Estimates, from a fitted model

For each compound: ML-estimated Debye temperature [K]; ML-estimated bulk modulus [GPa]; ML-estimated melting point [K]; ML-estimated Young's modulus [GPa]; ML-estimated thermal conductivity [W m⁻¹ K⁻¹]
Fe$_{0.89}$Mn$_{0.11}$ (Fm-3m, no. 225): 437, 140, 1641, 199, 35.6
Eu$_2$S$_3$ (Pnma, no. 62): 266, 79, 1794, 84, 1.77
TbCuSn (P6$_3$mc, no. 186): 310, 77, 1612, 122, 5.7
Li0.88Nb3O0.11N3.89: 573, 270, 2546, 380, 28.4
La$_3$Pd$_4$Pb$_4$: 182, 76, 1344, 73, 7.6
Ni$_8$TmS$_8$: 374, 110, 1397, 126, 6.6
MgAl$_3$Pt$_4$: 316, 190, 1860, 196, 47.6
NaCrAgSe$_4$: 166, 31, 855, 28.0, 0.67
Na$_{0.5}$GePb$_{1.75}$S$_{3.99}$Se$_{0.01}$: 194, 33, 1016, 40.2, 0.61
CdSn (P6$_3$/mmc, no. 194): 131, 45, 450, 24.2, 57
Ta2V2.2Si1.8: 434, 210, 2518, 310, 16.4
Al$_{1.01}$Hg$_{0.2475}$Co$_{0.2475}$N$_{0.495}$: 440, 140, 1514, 184, 21.0
GaAs0.9Sb0.1: 333, 72, 1328, 107, 13.8
Sr$_{0.94}$Fe$_4$Sb$_{11.58}$V$_{0.5}$: 289, 90, 1146, 122, 1.65
Zn$_3$Si$_2$O$_6$: 452, 110, 1521, 107, 5.7
LaCuAs2: 276, 90, 1473, 100, 14.3
YbPt$_2$Se$_2$: 192, 120, 1608, 88, 5.5
Sb$_4$SeV$_2$: 233, 74, 1228, 96, 1.72
Os2Pd: 412, 320, 2377, 425, 73
V$_7$B$_6$C$_3$: 956, 280, 2692, 507, 48.1
La$_3$Ge$_6$Pt$_4$: 268, 130, 1605, 126, 9.7
HoSbRh (Pnma, no. 62): 249, 110, 1865, 128, 10.1
Er3Ge4Ir4: 270, 170, 2041, 181, 6.7
TmCeCu$_4$: 210, 77, 1113, 65, 19.9